Calculated results with some random noise added

formula; space group; system; functional; remark; result
polar orthorhombic HfO2; -; N occupying one O site as a nearest neighbour of the O vacancy; approximate HSE06; a level of N_O–v_O may be missing; 0/-1 charge-state transition energy above the VBM 4.55 eV
wurtzite GaN; P63mc; In on the Ga site next to a missing N atom; approximate HSE06; -; binding energy in the neutral charge state 1.13 eV
Hf0.5Zr0.5O2 in hafnia's polar orthorhombic form, with Hf and Zr in alternate (001) planes; -; nearest-neighbor pair of Y at a Hf site and W in place of one Hf atom; approximate HSE06; "some electrons of W_Hf–Y_Hf(-4) may be the host's own; some electrons of W_Hf–Y_Hf(-5) may be the host's own; W_Hf–Y_Hf(-5) may not be converged"; transition level above valence band (-4/-5) 5.17 eV
beta-Ga2O3; C2/m; gallium vacancy beside magnesium at a gallium site; approximate HSE06; "Mg_Ga–v_Ga(+1) can rearrange into a lower defect; the host may rearrange around Mg_Ga–v_Ga(+1); Mg_Ga–v_Ga(-1) has rearranged away from the named sites; Mg_Ga–v_Ga can rearrange into a lower defect"; energy of the +1/-1 transition above the valence band top 1.42 eV
diamond cubic Si; Fd-3m; C on Si's site next to Sb on Si's site; approximate HSE06; -; binding energy of the neutral pair 0.08 eV
alpha-Al2O3; R-3c; Ca on Al's site next to interstitial H; approximate HSE06; -; (+1/0) level measured from the valence band maximum 0.98 eV